Estimated by a model fitted to DFT

Calculations on the Ti(Zr)-Ti(Zr) associate in monoclinic ZrO2 with ML-estimated HSE yield a binding energy (positive if they attract) (Ti_Zr(+1) + Ti_Zr(+1) → Ti_Zr–Ti_Zr(+2)) of 0.03 eV.

With ML-predicted HSE, we obtain for the Ca(Ga)-Na(i) associate in monoclinic Ga2O3 a binding energy (positive if they attract) (Ca_Ga(0) + Na_i(+1) → Ca_Ga–Na_i(+1)) of 0.31 eV.

Calculations on Ge on Zr's site next to Si on Hf's site in HfZrO4 [Pc] (an ordered alloy) with ML-HSE yield a binding energy (positive if they attract) (Ge_Zr(-2) + Si_Hf(0) → Ge_Zr–Si_Hf(-2)) of 0.62 eV.

With ML-HSE, we obtain for the P(B)-Cl(i) associate in c-BN a binding energy (positive if they attract) (Fermi level at the conduction band's bottom) of 1.69 eV.

With ML-HSE, we obtain for the La(Al)-Zn(Al) associate in AlN a binding energy (positive if they attract) (La_Al(0) + Zn_Al(0) → La_Al–Zn_Al(0)) of 0.5 eV.

With surrogate HSE, we obtain for the Si(S)-H(i) associate in zinc blende ZnS a binding energy (positive if they attract) (Si_S(-1) + H_i(+1) → Si_S–H_i(0)) of 1.58 eV.

With ML-HSE, we obtain for the Mg(Ge)-Cr(i) associate in Ge (remark: shallow levels aren't counted) a transition level above valence band (0/-1) of 0.72 eV.

With ML-HSE, we obtain for the Hf(Ga)-H(i) associate in GaN (remark: shallow levels aren't counted) a transition level above valence band (+2/0) of 2.1 eV.

Calculations on the Be(Hf)-Sr(Hf) associate in monoclinic HfO2 with estimated HSE yield a binding energy (positive if they attract) (Fermi level at mid-gap) of -0.15 eV.

With surrogate HSE, we obtain for the Sr(Si)-Ti(Si) associate in beta-Si3N4 a binding energy (positive if they attract) (between neutral defects) of 0.68 eV.

Calculations on I on As's site next to Mn on Ga's site in zinc-blende GaAs [F-43m] with ML-HSE yield a binding energy (positive if they attract) (between neutral defects) of 1.86 eV.

Calculations on B on Mo's site next to a vacancy of Mo in 2H-MoS2 [P63/mmc] with surrogate HSE yield a binding energy (positive if they attract) (between neutral defects) of 1.61 eV.

Calculations on the Se(O)-K(i) associate in quartz (SiO2) [P3221, No. 154] with surrogate HSE yield a binding energy (positive if they attract) (Se_O(0) + K_i(+1) → Se_O–K_i(+1)) of 0.11 eV.

Calculations on the Al(Mg)-Ni(i) associate in MgO with estimated HSE yield a binding energy (positive if they attract) (Al_Mg(+1) + Ni_i(0) → Al_Mg–Ni_i(+1)) of 0.26 eV.

Calculations on the La(In)-Mo(In) associate in bixbyite In2O3 with ML-predicted HSE yield a binding energy (positive if they attract) (La_In(0) + Mo_In(+2) → La_In–Mo_In(+2)) of 0.17 eV.

Calculations on Li on Ti's site next to Y on Sr's site in tetragonal SrTiO3 [I4/mcm] with ML-predicted HSE yield a binding energy (positive if they attract) (Li_Ti(-3) + Y_Sr(+1) → Li_Ti–Y_Sr(-2)) of 0.06 eV.

With ML-estimated HSE, we obtain for the Cd(B)-V(As) associate in cubic BAs [F-43m, No. 216] (remark: shallow levels aren't counted) a transition level above valence band (+1/0) of 0.25 eV.

With ML-HSE, we obtain for Be on Zn's site next to Cu on Zn's site in wurtzite ZnO [P63mc] (remark: shallow levels aren't counted) a transition level above valence band (+1/0) of 0.2 eV.

Calculations on the Ge(Al)-K(i) associate in corundum (Al2O3) with surrogate HSE (remark: shallow levels aren't counted) yield a transition level above valence band (0/-2) of 7.12 eV.

With estimated HSE, we obtain for migration of the Pt interstitial in ZnTe (charge state +1) a migration barrier of 0.43 eV.

With ML-estimated HSE, we obtain for the Cl(Te)-K(i) associate in CdTe (remark: shallow levels aren't counted) a transition level above valence band (+2/0) of 1.39 eV.

With estimated HSE, we obtain for B on Si's site next to interstitial Cl in 4H-SiC [P63mc] a binding energy (positive if they attract) (B_Si(-1) + Cl_i(+1) → B_Si–Cl_i(0)) of 1.86 eV.

With estimated HSE, we obtain for the Lu(In)-Sc(Ga) associate in ZnGaInO4 [P2/m, No. 10] (modeled as an ordered alloy) (remark: shallow levels aren't counted) a transition level above valence band (+1/0) of 0.06 eV.

Calculations on migration of the Br interstitial in SnO2 [P42/mnm, No. 136] (rutile, charge state +1) with ML-HSE yield a migration barrier of 0.52 eV.

With ML-estimated HSE, we obtain for Ga on O's site next to S on O's site in Cu2O [Pn-3m] a binding energy (positive if they attract) (Ga_O(+3) + S_O(0) → Ga_O–S_O(+3)) of 0.36 eV.

Calculations on the S(O)-Zn(Zr) associate in ZrSiO4 [I41/amd, No. 141] with ML-predicted HSE (remark: shallow levels aren't counted) yield a transition level below conduction band (+2/0) of 4.74 eV.

With ML-estimated r²SCAN, we obtain for diffusion of Al-site P via Al vacancies in Al a migration barrier of 0.9 eV.

Calculations on diffusion of Co-site La via Co vacancies in Co [P63/mmc, No. 194] (hcp) with estimated r²SCAN yield a migration barrier of 1.46 eV.

With ML-predicted HSE, we obtain for a vacancy of Si next to interstitial Ni in diamond cubic Si [Fd-3m] a binding energy (positive if they attract) (v_Si(-1) + Ni_i(0) → v_Si–Ni_i(-1)) of 1.48 eV.

Calculations on diffusion of Ag-site O via Ag vacancies in Ag with ML-estimated r²SCAN yield a migration barrier of 0.49 eV.

Calculations on the F(O)-La(Y) associate in cubic Y2O3 with ML-predicted HSE yield a binding energy (positive if they attract) (between neutral defects) of 0.13 eV.

With estimated r²SCAN, we obtain for migration of the C interstitial in GaSb (charge state -2) a migration barrier of 0.78 eV.